Crystal	Space group	Case	Functional	Result
LaRh3O6	C2/m, No. 12	calculated at 300 K	ML-r²SCAN	phonon thermal conductivity of the isotopically pure crystal 21.2 W/m·K
CrNiOs2O6	R3, No. 146	calculated at 300 K	ML-r²SCAN+U	phonon thermal conductivity of the isotopically pure crystal 18.8 W/m·K
YLF (YLF)	-	calculated at 300 K	ML-r²SCAN	phonon thermal conductivity of the isotopically pure crystal 5.9 W/m·K
BiInTe3	P21/m, No. 11	calculated at 300 K	ML-r²SCAN+rVV10	phonon thermal conductivity of the isotopically pure crystal 0.89 W/m·K
Sr3Zr3Si2Sn2Ge3O23	P-1, No. 2	calculated at 300 K	ML-r²SCAN	phonon thermal conductivity of the isotopically pure crystal 1.75 W/m·K
MgP2	I4122, No. 98	calculated at 300 K	ML-r²SCAN	phonon thermal conductivity of the isotopically pure crystal 11.1 W/m·K
Ba2YAuO6	Fm-3m, No. 225	calculated at 300 K	ML-r²SCAN	phonon thermal conductivity of the isotopically pure crystal 5.1 W/m·K
Cs3Rb9Fe4P8	C2/c	at 300 K	ML-r²SCAN+rVV10	phonon thermal conductivity of the isotopically pure crystal 0.47 W/m·K
Co2Fe4O9	P-1, No. 2	-	ML-r²SCAN	κL (avg., isotopically pure, 300 K, r2SCAN-BTE) 11.5 W/m·K
SrNiMgF6	P-31c	at 300 K	ML-r²SCAN+U	phonon thermal conductivity of the isotopically pure crystal 4.4 W/m·K
Ca5TeSe4	Cmc21	temperature: 300	ML-r²SCAN+rVV10	κL (avg., isotopically pure, 300 K, r2SCAN-BTE) 3.24 W/m·K
Ni2O2(O2)	Immm	at 300 K	ML-r²SCAN	phonon thermal conductivity of the isotopically pure crystal 142 W/m·K
NaEuF4	Cmc21, No. 36	-	ML-r²SCAN	κL (avg., isotopically pure, 300 K, r2SCAN-BTE) 1.61 W/m·K
germanium monosulfide (GeS)	Cmc21, No. 36	temperature: 300	ML-r²SCAN+D4	κL (avg., isotopically pure, 300 K, r2SCAN-BTE) 7.3 W/m·K
BaAgScTe3	P21/m, No. 11	calculated at 300 K	ML-r²SCAN+rVV10	phonon thermal conductivity of the isotopically pure crystal 1.33 W/m·K
LuAl3O6	C2/c	-	ML-r²SCAN	κL (avg., isotopically pure, 300 K, r2SCAN-BTE) 8.2 W/m·K
Au2SiO3	C2/c, No. 15	calculated at 300 K	ML-r²SCAN	phonon thermal conductivity of the isotopically pure crystal 3.3 W/m·K
ordered HgAs1.5P0.5	Pc, No. 7	calculated at 300 K	ML-r²SCAN	phonon thermal conductivity of the isotopically pure crystal 0.64 W/m·K
AgMg2BO4	I-42m	-	ML-r²SCAN	κL (avg., isotopically pure, 300 K, r2SCAN-BTE) 9.7 W/m·K
wurtz-kesterite Ag2FeSiS4	-	calculated at 300 K	ML-r²SCAN	phonon thermal conductivity of the isotopically pure crystal 0.65 W/m·K
Li2GaAlS4	I-4, No. 82	calculated at 300 K	ML-r²SCAN	phonon thermal conductivity of the isotopically pure crystal 14.8 W/m·K
Cu2SiO3	Cmc21	-	ML-r²SCAN	κL (avg., isotopically pure, 300 K, r2SCAN-BTE) 3.3 W/m·K
Ga8Sn3GeSe16	Pnna, No. 52	calculated at 300 K	ML-r²SCAN	phonon thermal conductivity of the isotopically pure crystal 0.86 W/m·K
CaNiVO6	P21, No. 4	calculated at 300 K	ML-r²SCAN+U	phonon thermal conductivity of the isotopically pure crystal 3.5 W/m·K
Zr2O(SbO4)2	Cmce, No. 64	calculated at 300 K	ML-r²SCAN	phonon thermal conductivity of the isotopically pure crystal 5.2 W/m·K
Sr4SnP4	P2/m, No. 10	calculated at 300 K	ML-r²SCAN+rVV10	phonon thermal conductivity of the isotopically pure crystal 2.45 W/m·K
KBaIn3CuTe2P3	P-4m2, No. 115	temperature: 300	ML-r²SCAN+rVV10	κL (avg., isotopically pure, 300 K, r2SCAN-BTE) 1.66 W/m·K
Sr2Fe2NiAsO9	P3m1, No. 156	calculated at 300 K	ML-r²SCAN+U	phonon thermal conductivity of the isotopically pure crystal 2.86 W/m·K
CaFeHf(AsO4)3	R3c	at 300 K	ML-r²SCAN+U	phonon thermal conductivity of the isotopically pure crystal 1.61 W/m·K
Li2ZnGeS4	Pmn21	-	ML-r²SCAN	κL (avg., isotopically pure, 300 K, r2SCAN-BTE) 9.5 W/m·K
BaCo2Ge6Se2O11	Cmc21, No. 36	-	ML-r²SCAN	κL (avg., isotopically pure, 300 K, r2SCAN-BTE) 1.96 W/m·K
CaAl2P2	P63/mmc, No. 194	-	ML-r²SCAN	κL (avg., isotopically pure, 300 K, r2SCAN-BTE) 16.1 W/m·K